crystal	space group	method	remark	result
Fm-3m NaCl(100) on Fd-3m Si(111), fit 2	-	ML-r2SCAN+rVV10	this method failed a lab check	work of separation 0.48 J/m²
Hf2Pr2O5Se2	I4/mmm, #139	ML-DFT-r2SCAN	-	formation energy -3.31 eV per atom
ThAg2Ba2Se5	C2/m, #12	ML-r2SCAN and r2SCAN+rVV10	-	electronic permittivity 6.73
Ti2MoPdCl8O4	I222	ML-DFT-HSE06	-	estimated band gap 2.36 eV